Estimates for ideal, clean interfaces

Compound  Functional  Remark  Interfacial work of separation [J m-2]
Pnma TiSi(110) on Fm-3m ThN(111)  estimated r²SCAN+rVV10  -  2.52
HoTe(100)/Ni3Sn4(001)  estimated r²SCAN+rVV10  -  1.46
NiAs(10-10)/cubic BN(110)  estimated r²SCAN+rVV10  this method failed a lab check: work of separation  0.69
ScNiSb(110)/AgAlTe2(110)  estimated r²SCAN+rVV10  -  1.59
Pb(111) in contact with rock salt-type TiN(110)  estimated r²SCAN+rVV10  this method has passed no lab check, and failed one on pairs that react  1.58
Mg(10-10)/Nb6C5(11-1)  estimated r²SCAN+rVV10  -  2.99
Pm-3m Fe4N(111) on Pnnm RuAs2(010)  estimated r²SCAN+rVV10  this method failed a lab check: work of separation  3.1
ScB12(111)/LaZn5(0001)  estimated r²SCAN+rVV10  -  4.42